Surrogate-model predictions

a Ni3S2(01-12)/ScPd3(110) junction was studied in ML-estimated r²SCAN+rVV10, where its ideal work of separation equals 3.4 J/m².
Pm-3m Fe4N(100) on Fm-3m HoTe(100) was studied in ML-estimated r²SCAN+rVV10, where its ideal work of separation equals 2.2 J/m².
Within ML-estimated r²SCAN+rVV10, a Pt(100)/Gd2BiO2(101) junction is found to have an ideal work of separation of 2.7 J/m².
Within ML-estimated r²SCAN+rVV10, a TaIr3(100)/Os(0001) junction is found to have an ideal work of separation of 6.2 J/m².
Bi(0001) deposited on V2C(111) was studied in ML-estimated r²SCAN+rVV10 (remark: this method has passed no lab check, and failed one on pairs that react), where its ideal work of separation equals 1.7 J/m².
Within ML-estimated r²SCAN+rVV10, a SnSe(100) [Pnma]/Ag2O(110) junction is found to have an ideal work of separation of 1.2 J/m².
Mg(0001) deposited on ThO2(111) was studied in ML-estimated r²SCAN+rVV10 (remark: this method failed a lab check: a work of adhesion's change between two substrates), where its ideal work of separation equals 0.5 J/m².
Zn(0001) deposited on Bi2O3(−101) was studied in ML-estimated r²SCAN+rVV10 (remark: this method failed a lab check: a work of adhesion's change between two substrates), where its ideal work of separation equals 0.7 J/m².
Within ML-estimated r²SCAN+rVV10, P63/mmc V2GaC(0001) on Fm-3m RbCl(100) (remark: this method failed a lab check: work of separation) is found to have an ideal work of separation of 0.4 J/m².
Within ML-estimated r²SCAN+rVV10, a PtTe2(0001)/AlP(110) junction (remark: this method failed a lab check: work of separation) is found to have an ideal work of separation of 0.4 J/m².
a Co2FeSi(110)/Nb4O5(100) junction was studied in ML-estimated r²SCAN+rVV10, where its ideal work of separation equals 3.8 J/m².
R-3m B6P(01-12) on Cmc21 Ge2ON2(100) was studied in ML-estimated r²SCAN+rVV10, where its ideal work of separation equals 3.5 J/m².